Estimates, from a fitted model

# ML-estimated band gap [electronvolts]
AlAsTe$_{2}$ | 1.06
CuRb$_{3}$C$_{5}$BrN$_{2}$O$_{2}$ | 2.80
Li$_{2}$Zn$_{2}$O$_{3}$ | 3.83
Cd$_{0.04}$Zn$_{0.96}$O (P6$_{3}$mc) | 3.09
RbB$_{3}$P$_{2}$S$_{10}$ | 3.45
Cu$_{2.207}$Zn$_{1.045}$Sn$_{0.9419}$Ge$_{0.0601}$Se$_{4}$ (I$\bar{4}$) | 1.02
ScLiTe$_{2}$ | 1.16
Cd0.99Eu2.01Se4 | 1.56
Fe$_{0.28}$Ni$_{1.72}$P$_{2}$Se$_{6}$ | 1.21
YMnVO5 | 1.82
Sr0.03Pb0.97O0.45Se0.35S0.2 (Fm-3m) | 0.82
CsHgI$_{0.87}$Br$_{2.13}$ | 2.77
Ge0.5Sn0.5Bi4S7 | 1.08
BeHfN$_{2}$ (P4/nmm) | 2.66
PrMg$_{3}$P$_{3}$ | 1.11
Cu$_{2.09}$Zn$_{1.06}$Sb$_{0.095}$Ge$_{0.855}$Se$_{4}$ | 1.38
Sr$_{1.99}$Ca$_{0.01}$CdTeO$_{6}$ | 3.87
La$_{4}$Se$_{6}$Ge$_{3}$O$_{6}$ | 2.46
H$_{3}$CCl$_{3}$Se | 3.80
Sr$_{2}$BeWO$_{6}$ | 3.64
LiLuGe$_{3}$S$_{8}$ | 2.77
Li$_{2}$GeSe$_{0.4}$S$_{2.6}$ | 2.99
Ga$_{2}$GeCd$_{0.04}$Pb$_{0.96}$Se$_{6}$ | 1.97
Na$_{2}$Cd$_{3}$Te$_{4}$ | 1.97